According to ML-r²SCAN, Ti2SiSeS2 (Pnma) has an interband ε2 at 0.75 eV of 22. At the ML-r²SCAN level, Zr2ZnAl2In3 (Amm2, #38) shows an interband ε2 at 0.75 eV of 26. At the ML-r²SCAN+rVV10 level, La6P2S3Se (C2/m, #12) shows an interband ε2 at 0.75 eV of 4.9. According to ML-r²SCAN, Al3Ga2Cu4Ge3 (Pmmn, #59) has an interband ε2 at 0.75 eV of 64. At the ML-r²SCAN level, Sr15TiZn20In3Pt5 (Cmmm) shows an interband ε2 at 0.75 eV of 49. According to ML-r²SCAN, YMn2BC (Cmcm, #63) has an interband ε2 at 0.75 eV of 35. According to ML-r²SCAN, La3Ti (Pmmn, #59) has an interband ε2 at 0.75 eV of 72. According to ML-r²SCAN, TiC3 (Pm-3n) has an interband ε2 at 0.75 eV of 36. At the ML-r²SCAN level, ScAuGa2 (I4/mmm, #139) shows an interband ε2 at 0.75 eV of 61. At the ML-r²SCAN level, Sb6AgCu (Pm, #6) shows an interband ε2 at 0.75 eV of 63. According to ML-r²SCAN, ZrCuGe (Pnma, #62) has an interband ε2 at 0.75 eV of 26. According to ML-r²SCAN, Nb4NiRu (I422, #97) has an interband ε2 at 0.75 eV of 89.